Formula  Symmetry  System  Theory  Result
Au<sub>2</sub>Cu<sub>2</sub>Se<sub>7</sub>  P-1  T = 300 K  ML-r²SCAN+rVV10  k<sub>L</sub> (no isotope scattering) 1.39 W/(m·K)
HfNI  P4/nmm  T = 300 K  ML-r²SCAN+rVV10  k<sub>L</sub> (no isotope scattering) 11.0 W/(m·K)
Mn<sub>3</sub>Li<sub>4</sub>Cl<sub>10</sub>  Cm  T = 300 K  ML-r²SCAN+U+rVV10  k<sub>L</sub> (no isotope scattering) 1.24 W/(m·K)
Al(OH)3  P212121  at 300 K  ML-r²SCAN  k<sub>L</sub> (no isotope scattering) 15.1 W/(m·K)
Be<sub>3</sub>Tb<sub>4</sub>Te<sub>3</sub>N<sub>4</sub>  Cm  T = 300 K  ML-r²SCAN  k<sub>L</sub> (no isotope scattering) 4.5 W/(m·K)
InPoI  P2<sub>1</sub>/c  T = 300 K  ML-r²SCAN+rVV10  k<sub>L</sub> (no isotope scattering) 0.67 W/(m·K)
P3O6F3  R3m  -  ML-r²SCAN  mean κ<sub>lat</sub> at room temperature with no phonon–isotope scattering (r2SCAN phonon BTE) 6.3 W/(m·K)
GaAuCd<sub>2</sub>Te<sub>4</sub>  I-4  temperature: 300  ML-r²SCAN+rVV10  mean κ<sub>lat</sub> at room temperature with no phonon–isotope scattering (r2SCAN phonon BTE) 0.53 W/(m·K)
SnIn<sub>6</sub>Cu<sub>3</sub>TlTe<sub>13</sub>  P1  -  ML-r²SCAN+rVV10  mean κ<sub>lat</sub> at room temperature with no phonon–isotope scattering (r2SCAN phonon BTE) 0.43 W/(m·K)
MgSi<sub>2</sub>Ge<sub>6</sub>P<sub>8</sub>Ru<sub>3</sub>I<sub>8</sub>  P1  -  ML-r²SCAN+rVV10  mean κ<sub>lat</sub> at room temperature with no phonon–isotope scattering (r2SCAN phonon BTE) 4.1 W/(m·K)
NO<sub>3</sub>MoF<sub>5</sub>  Cm  T = 300 K  ML-r²SCAN  k<sub>L</sub> (no isotope scattering) 0.82 W/(m·K)
Al<sub>2</sub>BeHfCa<sub>3</sub>P<sub>2</sub>N<sub>4</sub>  P-1  -  ML-r²SCAN  mean κ<sub>lat</sub> at room temperature with no phonon–isotope scattering (r2SCAN phonon BTE) 5.9 W/(m·K)